Ba₂MgZnTe₄ in Pmn2₁ by ML-r²SCAN and r²SCAN+rVV10 → static dielectric constant 11.4
SiO₂/HfO₂ (amorphous, oxide dipole layer with Ag/Tm = 50/50) by ML-DFT (r2SCAN) (remark: a learned potential made the glass; this method failed a lab check; the HfO2 is largely crystalline) → threshold-voltage change (ΔV_TH) -0.814 V
amorphous Sb82Ta12Ti6 oxide by ML-DFT (r2SCAN) (remark: a learned potential made the glass) → formation energy per atom -1.94 eV per atom
MgSi in Pm-3m, Mg and Si on each other's sites, charge: 0 by ML-DFT (r2SCAN) → energy cost of swapping two nearby atoms 0.69 eV
Mn₂Mo₃O₈ in C2/m by ML-r²SCAN+U → bulk elastic modulus 147 GPa
Mg3NiGePd3O12 in P21/m by ML-r²SCAN+U → estimated VBM–CBM gap 1.16 eV
Ba₆Zn₄Si₅S₂₀ (001) in P-1, from the bulk band edges by ML-DFT (r2SCAN) → ionisation energy 5.59 eV
Rb₂Pd₃Se₄ in Fmmm, neutral Se monovacancy (V_Se), Se-rich regime by ML-DFT (r2SCAN) → formation energy E_f 2.19 eV
amorphous Nb54Co30La16 oxide by ML-r²SCAN+rVV10 (remark: a learned potential made the glass) → Young's modulus (Y) 79 GPa
Se₂BrSb (10-1) in C2/m by ML-r²SCAN+rVV10 → ionisation energy 5.90 eV
Zn₂Cd₃TeS₄ in P3 by ML-r²SCAN and r²SCAN+rVV10 → static dielectric constant 9.5
Cs₂MgNi₂F₈ in P2₁/m by ML-DFT (r2SCAN) → shear elastic modulus 26.0 GPa